K$_{2}$Li$_{2}$Se$_{4}$Th [C2/m, no. 12] / ML-r2SCAN / hydrostatic bulk modulus 29 GPa
BiFMo$_{2}$O$_{7}$ [P-1, no. 2] / ML-r2SCAN / hydrostatic bulk modulus 49 GPa
Nb$_{6}$SnY [Pm-3, no. 200] / ML-r2SCAN / hydrostatic bulk modulus 143 GPa
LaAuGa [Amm2] / ML-r2SCAN / hydrostatic bulk modulus 78 GPa
TiH$_{9}$C$_{6}$N$_{4}$O$_{3}$ [P-1, no. 2] / ML-r2SCAN+rVV10 / hydrostatic bulk modulus 14 GPa
AgZnGaF6 [P-31c] / ML-r2SCAN / hydrostatic bulk modulus 49 GPa
Bi$_{3}$In$_{4}$Zn$_{2}$ [P-1, no. 2] / ML-r2SCAN+rVV10 / hydrostatic bulk modulus 44 GPa
Al$_{6}$Hf$_{4}$Mo$_{6}$Sb$_{5}$Zn$_{9}$ [P4mm, no. 99] / ML-r2SCAN / hydrostatic bulk modulus 123 GPa